Estimates, from a fitted model

For each compound: ML-estimated formation energy [eV atom⁻¹]; ML-estimated shear modulus [GPa]; ML-estimated bulk modulus [GPa]
K4Co3Cl10 is -1.6, 9.8, 21.4
Zn2SiP2O9 is -2.5, 31.1, 66
Sr2CrO5 is -2.7, 27.1, 58
In3Rh5 (space group P6_3/mcm) is -0.35, 59, 171
EuHO (space group R-3m) is -2.1, 33.7, 55
CdTeO4 (space group P-1) is -1.3, 44.8, 118
Sc2Pd (space group I4/mmm) is -0.68, 31.0, 93
Mn(BiS2)2 is -0.54, 17.5, 36.6
SnBi4MoSe8S is -0.38, 20.6, 43.7
Cu0.82Ti2.18O4 is -2.8, 63, 162
Mg2AsO6 is -2.0, 45.2, 82
Cu8GeTe6 (space group F-43m) is -0.15, 22.4, 58
YbGe3 is -0.45, 45.1, 75
Al0.89Ga0.11N is -1.5, 125, 205
Pr3Si2IO8 is -3.4, 48.6, 103
NiC3N is 0.30, 55, 89
iridium monophosphide is -0.60, 95, 238
Li2ZnCr3Se8 is -0.8, 24.6, 58
BeGa2O4 is -2.5, 107, 210
NBr (space group I4/mmm) is 0.23, 4.42, 7.7
HPt is 0.09, 51, 215
TeBr4 is -0.39, 5.6, 10.4
Bi2IrO5 is -1.1, 44.7, 108
lanthanum monofluoride is -2.9, 36.0, 77
CdTe6O13 is -1.1, 23.3, 44.0
ZnS1.55Mn0.45O4 (space group Fd-3m) is -1.6, 25.9, 61
dibromine trioxide is -0.04, 10.5, 16.6
Pt2Ni is -0.07, 85, 247
PtCo3 is -0.11, 84, 209
ScY2 is -0.11, 26.1, 45.8
SnMo2 is 0.06, 87, 193
Te0.76Se0.24 is -0.04, 14.7, 20.1